formula & symmetry & case & theory & remark & result \\
\hline
melt-quenched amorphous Ge–La–O–N (26.4 at.% Ge, 10.8 at.% La, 50.9 at.% O and 11.9 at.% N) & - & - & ML-r2SCAN & a learned potential made the glass & estimated gap with tail states 3.07 eV \\
Sb3W/hafnium oxide interface, interfacial oxygen 4.5 nm⁻² & - & - & ML-r2SCAN & a learned potential made the glass; this method failed a lab check & gate electrode EWF 4.90 eV \\
As4Mg3Rb2Sn & Cm & - & ML-r2SCAN+rVV10 & - & shear modulus 19.5 GPa \\
niobium carbide on a CdZnTe2(001) substrate & - & - & ML-r2SCAN & - & γ_int 0.97 J/m² \\
GaTi2W & Fm-3m & (110) slab & ML-r2SCAN & - & E_vac − E_F 4.56 eV \\
Ba3O8Sb2 & R-3m & Va_O[0], O-rich & ML-r2SCAN & - & energy of formation 2.26 eV \\
Ca3Cs2O10Si3 & C2/c & at 300 K & ML-r2SCAN & - & lattice contribution to thermal conductivity in the isotopically pure limit 1.69 W/(m·K) \\
titanium carbide (100) contact to 1L zirconium nitride chloride & - & - & ML-r2SCAN+rVV10 with HSE06 band edges & this method failed a lab check & n-type Schottky barrier height 0.20 eV \\